Estimated by a model fitted to DFT

rutile SnO2, interstitially diffusing Y with charge +3 / ML-predicted r2SCAN / migration barrier 0.75 eV
cubic BN, 1NN complex of substitutional Sr on the B site with the Be interstitial / ML-HSE06 / binding energy in the neutral charge state 4.58 eV
monoclinic HfO2, Mn on Hf's site next to S on O's site / estimated HSE06 (remark: shallow levels aren't counted) / charge transition level (+2/+1) below the conduction band minimum 3.81 eV
β-Ga2O3, single F interstitial with Cu substituting for Ga as its nearest neighbour / ML-predicted HSE06 / complex binding energy with E_F at the host's own trapped hole's level 0.34 eV
2H-MoS2 (P63/mmc), interstitial Mn next to interstitial Na / surrogate HSE06 / binding energy with pair and constituents neutral 0.13 eV
rock-salt MgO, complex of arsenic in place of one magnesium atom and yttrium at a magnesium site / ML-estimated HSE06 / energy released by the reaction As_Mg(+2) + Y_Mg(+1) → As_Mg–Y_Mg(+3) -0.61 eV
wurtzite GaN, Cd_Ga-Zr_Ga complex / ML-estimated HSE06 / binding energy associated with Cd_Ga(0) + Zr_Ga(+1) → Cd_Ga–Zr_Ga(+1) 0.17 eV
wurtzite BeO, Ru_i(+1) / surrogate r2SCAN / hopping barrier for long-range diffusion 1.59 eV
Si (Fd-3m), vacancy-mediated Mg diffusion, diamond-cubic, on Si's site, paired with a vacancy of Si, charge 0 / ML-estimated HSE06 / diffusion barrier 1.96 eV
monoclinic ZrO2, nearest-neighbour configuration of Li at an interstitial site and the Zn-on-Zr substitution / surrogate HSE06 / binding energy (positive if they attract) (Zn_Zr(-1) + Li_i(+1) → Zn_Zr–Li_i(0)) 1 eV
zinc-blende SiGe (F4̄3m), vanadium interstitial adjacent to a Co interstitial, ordered arrangement of the alloy atoms / ML-HSE06 hybrid DFT / pairing energy (positive if bound) for neutral defects 0.77 eV
rutile GeO2, substitutional B on the Ge site immediately neighbouring a single Ga atom replacing Ge / ML-HSE06 (remark: shallow levels aren't counted) / charge transition level (+1/0) below the conduction band minimum 3.69 eV
sapphire (Al2O3), Fe on Al's site next to Te on O's site / surrogate HSE06 (remark: shallow levels aren't counted) / E(-1/-2) − E_VBM 7.29 eV
orthorhombic NiSi, Mn_Si–V_Si complex / estimated r2SCAN / diffusion barrier 1.74 eV
alpha-quartz SiO2 (P3221), Ge on Si's site next to Sr on Si's site / ML-HSE06 (remark: shallow levels aren't counted) / -1/-2 ionization level above the VBM 3.34 eV
zinc-blende AlAs, nearest-neighbor pair of Zn on the Al site and a Te atom occupying an As site / ML-predicted HSE06 / complex binding energy for total charge 0 0.58 eV